Every entry in this file is a machine-learned estimate of what the listed functional would return, not a calculated or measured result. Some random noise has been added.

The short answer is that the ML-r2SCAN segregation energy (energy change on moving the dopant from inside the semiconductor to its most stable interface site) for Cu3Se2 (relaxed from COD 9009856) on Si(110) with substitutional As on the Si site at the interface (remark: an idealized interface) is -1.23 eV.
As for the first-neighbour pair formed by one Zr atom in an interstitial position and an interstitial Cr atom in BAs (F-43m), the complex binding energy (sum of the two neutral formation energies minus that of the neutral pair) with ML-HSE06 comes out at about 1.6 eV.
The interfacial work of separation that ML-r2SCAN+rVV10 assigns to In(101) in contact with ZrO2(001) (tetragonal zirconia structure) across an interface containing a sheet density of 4.8e14 F atoms per cm² (remark: this method failed a lab check: a work of adhesion's change between two substrates) is 1.11 J/m².
Note on the Ru-on-Si substitution with one Cl atom in place of a host Si atom as its nearest neighbour in silicon: binding energy (cost of moving the two defects far apart, all species neutral) with ML-HSE06 is 1.7 eV.
ML-HSE06 binding energy for an interstitial Ti atom paired with an extra Li atom between lattice sites at nearest-neighbour distance in silicon (remark: all defects neutral): 0.9 eV.
[ML-r2SCAN] The interface segregation energy for Be occupying one Si site at the interface of SiGe(110) with an overlayer of YPb2 (remark: an idealized interface) is about -0.8 eV.
In the case of Ag(111)/SrO-ended SrTiO3(001) (cubic perovskite structure) with Ti at a coverage of 0.42 ML between film and substrate (remark: this method failed a lab check: a work of adhesion's change between two substrates), the relaxed work of separation (impurity left on the energetically preferred surface) from ML-r2SCAN+rVV10 is 2.0 J/m².
The ML-r2SCAN value of the impurity-modified work of separation for an overlayer of Sn(100) on HfN(001) (rock salt structure) with 12.5 Si atoms per square nanometre at the buried interface (remark: not checked against measurements) is 0.91 J/m2.
ML-HSE06 | the nearest-neighbour pair of La substituting for Si and an interstitial Pt atom in SiGe (remark: all defects neutral) | binding energy | 1.8 eV
Based on ML-HSE06, the defect-pair binding energy for the nearest-neighbour configuration of the Cl_i defect and S substituting for O in GeO2 (P3121) (remark: all defects neutral) is estimated at 0.8 eV.
Our ML-HSE06 estimate of the binding energy (drop in energy from two distant neutral defects to one neutral pair) for an empty Se lattice site with Y at a site normally held by Zn as its nearest neighbour in zinc-blende ZnSe is 1.3 eV.
Estimated total binding energy (energy released on assembling the neutral cluster from isolated neutral defects) for a vacancy with two C and two Bi on neighbouring lattice sites in Ge (Fd-3m) (ML-HSE06): 3.50 eV.
Next is the Re_In substitutional defect directly beside a single S atom replacing P in InP, where ML-HSE06 puts the pair binding energy (energy of the isolated neutral defects minus that of the neutral pair) at about 0.05 eV.
The table lists the ML-r2SCAN segregation energy (final minus initial energy as the dopant leaves the semiconductor interior for the best interface site) for the H_i defect at the buried interface of TaPt2-covered Si(001) (remark: an idealized interface) as -1.3 eV.
Question: For Sn on a host lattice site where PdSi meets Si(110) (remark: an idealized interface), what is the segregation energy (best interface site versus semiconductor bulk, negative values favour pile-up) in ML-r2SCAN? Answer: -0.50 eV.
